Provenance: each value below was estimated by a machine-learned model emulating the named method, and none was calculated or measured. Some random noise has been added.

In the ML-estimated r2SCAN description of an interstitial Li atom at the interface of Cr3Si on Si(001) (remark: an idealized interface), the segregation energy per dopant atom is -0.6 eV.
The dopant segregation energy (positive if the dopant prefers the semiconductor interior to every interface site) that ML-estimated r2SCAN assigns to the Ni interstitial at the plane of contact between YSi and Ge(110) (remark: an idealized interface) is -2.0 eV.
We report the ML-estimated r2SCAN best-site segregation energy (interface minus semiconductor interior) for Be on a host lattice site located at the SiGe(110)/Y3Si5 boundary (remark: an idealized interface) as -1.72 eV.
Using ML-estimated r2SCAN, we find that the bulk-to-interface transfer energy (dopant energy at the best interface site minus that in the semiconductor) for the P_Si substitutional defect sitting between the NiGe film and the Si(001) surface (remark: an idealized interface) is about -1.1 eV.
The ML-estimated r2SCAN number for the interfacial segregation energy of the Ni_i defect in the interfacial region of Pb (fcc)/Si(110) (remark: an idealized interface) is -0.9 eV.
In this work, the solute segregation energy (energy with the dopant at its preferred interface site less that with it in the semiconductor) for an interstitial Mo atom at the Si(110) face beneath a layer of Hf5Ge3 (Mn5Si3 type) (remark: an idealized interface) at the ML-estimated r2SCAN level is -3.1 eV.
Next is substitutional S sitting between the Mo3Ge (A15) film and the Si(111) surface (remark: an idealized interface), where ML-estimated r2SCAN puts the best-site segregation energy (interface minus semiconductor interior) at -2.6 eV.
As for an extra Mo atom between lattice sites at the plane of contact between ZrNi3 and Si(001) (remark: an idealized interface), the segregation energy (dopant energy at the best interface site minus that inside the semiconductor) with ML-estimated r2SCAN comes out at -1.8 eV.
For a substitutional In atom at the interface that Si(110) forms with YZn (relaxed from COD 1541248) (remark: an idealized interface), the ML-estimated r2SCAN interface segregation energy is about -1.75 eV.
